Q: What does ML-r²SCAN+rVV10 with HSE06 band edges give for Fm-3m Pt(100) on I-4 ZnIn2Se4(100) (remark: this method failed a lab check)?
A: The φ$_{Bn}$ is 0.93 eV.

Task: estimate the ML-r²SCAN+rVV10 with HSE06 band edges result for the MoSi$_{2}$(001)/NaBiO$_{3}$(0001) interface (remark: this method failed a lab check).
Answer: φ$_{Bn}$ -0.67 eV

Q: What does ML-r²SCAN+rVV10 with HSE06 band edges give for the MoSi$_{2}$(101)/AlGaN$_{2}$(100) [wurtzite (11-20)] interface (remark: this method failed a lab check)?
A: The φ$_{Bn}$ is 1.58 eV.

Task: estimate the ML-r²SCAN+rVV10 with HSE06 band edges result for the TmAu(110)/Ca$_{4}$P$_{2}$O(001) interface (remark: this method failed a lab check; 4f levels left out).
Answer: φ$_{Bn}$ 0.21 eV

Q: What does ML-r²SCAN+rVV10 with HSE06 band edges give for the TaN(10$\bar{1}$0) [P$\bar{6}$2m]/cubic GaN(110) interface, coincidence cell 2 (remark: this method failed a lab check)?
A: The φ$_{Bn}$ is 0.69 eV.

Q: What does ML-r²SCAN+rVV10 with HSE06 band edges give for the Ni$_{2}$In$_{3}$(10$\bar{1}$0)/cubic ZnS(110) interface (remark: this method failed a lab check)?
A: The φ$_{Bn}$ is 1.56 eV.

Q: What does ML-r²SCAN+rVV10 with HSE06 band edges give for the Cu(110)/CaCN$_{2}$(01$\bar{1}$2) interface (remark: this method failed a lab check)?
A: The φ$_{Bn}$ is 2.32 eV.

Task: estimate the ML-r²SCAN+rVV10 with HSE06 band edges result for the Cr$_{5}$B$_{3}$(001)/InGaAs$_{2}$(100) [zincblende (110)] interface, coincidence cell 4 (remark: this method failed a lab check).
Answer: φ$_{Bn}$ -0.08 eV

Q: What does ML-r²SCAN+rVV10 with HSE06 band edges give for Fm-3m Ag(100) on R-3m Sb2Te2Se(0001) (remark: this method failed a lab check)?
A: The φ$_{Bn}$ is -0.35 eV.

Q: What does ML-r²SCAN+rVV10 with HSE06 band edges give for the HfRu(110)/MgF$_{2}$(100) interface (remark: this method failed a lab check)?
A: The φ$_{Bn}$ is 2.51 eV.

Task: estimate the ML-r²SCAN+rVV10 with HSE06 band edges result for the Fe$_{3}$Si(111)/BeTe(111)A interface, coincidence cell 4 (remark: this method failed a lab check).
Answer: φ$_{Bn}$ 1.41 eV

Task: estimate the ML-r²SCAN+rVV10 with HSE06 band edges result for the TiSi$_{2}$(010) [Cmcm]/AgAlTe$_{2}$(110) interface (remark: this method failed a lab check).
Answer: φ$_{Bn}$ 1.07 eV

Q: What does ML-r²SCAN+rVV10 with HSE06 band edges give for the Y$_{4}$C$_{5}$(010)/ZnO(0001)A interface (remark: this method failed a lab check)?
A: The φ$_{Bn}$ is 0.00 eV.

Q: What does ML-r²SCAN+rVV10 with HSE06 band edges give for the HfSiS(001)/BaZrO$_{3}$(100) interface (remark: this method failed a lab check)?
A: The φ$_{Bn}$ is 2.99 eV.

Q: What does ML-r²SCAN+rVV10 with HSE06 band edges give for the FeSn(0001)/B$_{6}$P(10$\bar{1}$1) interface, coincidence cell 2 (remark: this method failed a lab check)?
A: The φ$_{Bn}$ is 1.43 eV.

Task: estimate the ML-r²SCAN+rVV10 with HSE06 band edges result for the Pd$_{2}$B(101)/Ba$_{2}$TiO$_{4}$(001) interface (remark: this method failed a lab check).
Answer: φ$_{Bn}$ 3.36 eV